Surrogate-model predictions

{"compound": "ordered Hf0.5Zr0.5O2", "space_group": "Pc", "system": "O-La pair (O_i–La_Zr), alloy in an ordered configuration", "method": "ML-hybrid DFT (HSE06)", "remark": "shallow levels aren't counted", "Ec − ε(-/3-) [eV]": 3.21}
{"compound": "monoclinic HfO2", "space_group": "P21/c", "system": "As on O's site next to interstitial O", "method": "ML-hybrid DFT (HSE06)", "remark": "shallow levels aren't counted", "Ec − ε(+/-) [eV]": 2.46}